Estimates, from a fitted model

For each compound: ML-estimated κ_L [W/mK]; ML-estimated formation enthalpy [eV/atom]; ML-estimated melting point [kelvins]; ML-estimated Debye temperature [K]; ML-estimated average atomic volume [Å³]
Tm5Ga4Ni2 intermetallic | 3.78 -0.68 1365 268 20.4
silver mercury tin telluride (Ag2HgSnTe4) | 0.51 -0.15 854 148 32.4
calcium barium aluminum antimonide (Ca4.8Ba0.2Al2Sb6) | 1.20 -0.9 1411 247 29.3
HfCoSi | 10.9 -0.9 2129 386 14.48
magnesium tin arsenide (MgSnAs2) | 8.7 -0.37 1051 265 27.1
Ge6Ni3Au | 2.56 -0.20 981 305 15.39
CaTi2SbO4 | 3.36 -2.8 1690 412 14.31
MgGeSb2 | 6.3 -0.16 771 233 30.4
Cu3SnP7 | 3.94 -0.16 1040 387 17.91
Te4WI | 1.36 -0.08 909 136 31.8
cerium copper arsenide (CeCuAs2) | 3.68 -0.9 1541 269 20.0
SrGa2As2 | 4.63 -0.76 1396 292 24.1
ordered DyTe0.5S0.5 | 5.8 -1.9 2231 241 24.3
MgZr(NiAs)2 | 4.02 -0.77 1500 355 15.53
Ba4Sr3Ca6TiAs10 | 1.05 -1.3 1631 236 29.8
B2Ca5Sb6 | 1.58 -0.68 1258 235 27.5
barium indium antimonide (Ba5In2Sb6) | 0.72 -1.0 1311 177 36.9
zinc gallium silver sulfide (ZnGa3Ag3S7) | 1.28 -0.68 1230 262 20.9
La0.91Fe4N5.985As5.985 | 8.2 -0.30 1432 515 13.04
cerium iridium silicide (CeIr4Si12) | 6.2 -0.56 1773 408 15.40
Mn2NbAl intermetallic | 17.3 -0.35 1756 461 14.50
Cs3BSb2 | 0.478 -0.40 819 105 43.4
strontium gallium antimonide (Sr5Ga2Sb6) | 0.96 -0.9 1308 217 32.3
magnesium calcium europium arsenide (MgCa1.3Eu0.7As2) | 2.05 -1.2 1612 288 25.5